A Pt-on-Zr substitution in CHfN4Zr (#2) was studied in ML-r2SCAN with HSE06 band edges (remark: further charges may be stable), where its transition level above valence band (0/-1) equals 1.4 eV.
In3La5 (#140) was studied in ML-r2SCAN meta-GGA, where its estimated band gap equals 0.0 eV.
Within ML-HSE06 hybrid DFT, AcAgBr9Hg3S (#12) is found to have an estimated band gap of 1.0 eV.
an orthorhombic Ag2GeS3(110)/tetragonal LaOF(001) junction was studied in ML-r2SCAN+rVV10 with HSE06 band edges, where its valence offset (film less substrate) equals 1.5 eV.
Zr3N2 (C2/m) was studied in ML-r2SCAN meta-GGA, where its bulk modulus equals 196 GPa.
Within ML-r2SCAN+rVV10 with HSE06 band edges, monolayer MoSSe (Se side down) on Ga(010) (remark: this method failed a lab check) is found to have an electron barrier of 0.9 eV.
As49Ge14Se37 glass was studied in ML-r2SCAN+D3 (remark: a learned potential made the glass), where its formation energy equals 0.0 eV/atom.
Within ML-HSE06 hybrid DFT, C12H14Na2N2PdS (#2) is found to have an estimated band gap of 3.3 eV.
Within ML-r2SCAN and r2SCAN+rVV10, palladium dioxide (#186) is found to have an electronic permittivity of 9.
Mo as a dilute alloying solute in lanthanum (#194) was studied in ML-r2SCAN meta-GGA, where its heat of solution from its element equals 1.5 eV.
a hexagonal WSe2(0001)/tetragonal Ba2SnO4(001) junction was studied in ML-r2SCAN+rVV10 with HSE06 band edges, where its valence offset (film less substrate) equals 0.3 eV.
Within ML-r2SCAN meta-GGA, Hf and Pd on each other's sites in HfPd5Bi2 (I4/mmm) (charge: 0) is found to have an energy to exchange two nearby atoms of 1.6 eV.
Al0.71Si0.29OxNy glass (N/(N+O) = 0.09) was studied in an ML model of a learned potential, where its density equals 2.8 g/cm³.
An Ir-on-W substitution in tungsten trioxide (#57) was studied in an ML model of the study of a defect (r2SCAN, against HSE06's band edges) (remark: further charges may be stable), where its defect's formation energy in mid-gap, under the growth that favours it equals 2.4 eV.
barium indium tantalate (#186) was studied in ML-HSE06 hybrid DFT, where its estimated band gap equals 5.4 eV.
In as a dilute alloying solute in alpha-chromium was studied in ML-r2SCAN meta-GGA, where its heat of solution from its element equals 1.2 eV.